Machine-learning estimates, not calculations

Crystal; Space group; System; Method; Remark; Result
4H-SiC; -; 0 state of mobile interstitial In; estimated r2SCAN; -; diffusion barrier 2.07 eV
sphalerite (ZnS); -; nearest-neighbour configuration of substitutional Cl on the S site and Cl occupying one S site; estimated HSE06; shallow levels aren't counted; CBM-referenced depth of ε(+2/0) 0.15 eV
diamond cubic Si; Fd-3m; complex of gold replacing a silicon atom and palladium at a silicon site; ML-HSE06; shallow levels aren't counted; ε(0/-1) − E_V 0.6 eV
Ga2O3; C2/m; Au(i)(+3), β-phase; estimated r2SCAN; -; migration barrier 1.21 eV
wurtzite ZnO; -; P_O-V_Zn pair; surrogate HSE06; -; reaction energy gain for P_O(0) + v_Zn(-1) → P_O–v_Zn(-1) 2.52 eV
TiO2; P42/mnm; antimony migration by the interstitial mechanism, rutile, charge +1; ML-estimated r2SCAN; -; migration barrier 1.18 eV
wurtzite GaN; P63mc; Cd substituting for Ga and Ni substituting for Ga side by side; ML-HSE06; -; binding energy (attraction positive) for Cd_Ga(0) + Ni_Ga(+1) → Cd_Ga–Ni_Ga(+1) 0.47 eV
θ-Al2O3; -; interstitial Se atom with charge -2; surrogate HSE06; -; kinetic barrier to long-range diffusion 1.41 eV
α-quartz SiO2; -; C substituting for O adjacent to one Be atom in an interstitial position; ML-estimated HSE06; -; fixed-charge binding energy for C_O(-1) + Be_i(+2) → C_O–Be_i(+1) 4.7 eV
monoclinic ZrO2; P21/c; substitutional Ta on the Zr site immediately neighbouring the Ni interstitial; surrogate HSE06; -; binding energy (positive if they attract) (Fermi level at the conduction band's bottom) 0.48 eV
GeO2; P3121; O-site Br with an adjacent O vacancy in charge state +1, α-quartz; ML-predicted r2SCAN; -; migration barrier 3.46 eV
CaF2; Fm-3m; one K atom in an interstitial position with an interstitial K atom as its nearest neighbour; estimated HSE06; shallow levels aren't counted; transition level below conduction band (+2/0) 0.97 eV
monoclinic HfO2; P21/c; Se in place of one O atom paired with an extra, interstitial Cu atom; ML-estimated HSE06; shallow levels aren't counted; energy of the +6/+4 transition above the valence band top 0.73 eV
wurtzite AlN; P63mc; Mn at an interstitial site adjacent to Li on the Al sublattice; surrogate HSE06; shallow levels aren't counted; ε(+1/0) referenced to the valence band edge 1.64 eV
MgO; Fm-3m; B on Mg's site next to interstitial Cu; surrogate HSE06; -; binding energy (positive if they attract) (between neutral defects) 3.46 eV
diamond; -; one Na atom in an interstitial position with Be on the C sublattice as its nearest neighbour; ML-predicted HSE06; -; binding energy with the Fermi level at the valence band's top 1.71 eV
Hf0.5Zr0.5O2 in hafnia's polar orthorhombic form, with Hf and Zr in alternate (001) planes; -; arsenic atom occupying a hafnium site paired with substitutional nitrogen on the oxygen sublattice; surrogate HSE06; -; defect-pair binding energy for As_Hf(+1) + N_O(+5) → As_Hf–N_O(+6) 0.78 eV
germanium; -; bismuth at a germanium site next to a manganese interstitial; ML-HSE06; -; fixed-charge binding energy (q = +2) -0.09 eV
zinc-blende GaAs; -; nearest-neighbor pair of Y at a Ga site and Cl replacing an As atom; ML-predicted HSE06; -; binding energy (positive if they attract) (Cl_As(+1) + Y_Ga(0) → Cl_As–Y_Ga(+1)) 0.52 eV
hexagonal La2O3; P-3m1; Al_La-W_La complex; estimated HSE06; -; binding energy of the pair in charge state 0 0.29 eV
sphalerite ZnSe; -; Al atom occupying a Zn site next to substitutional C on the Se sublattice; surrogate HSE06; -; binding energy for all-neutral constituents 2.69 eV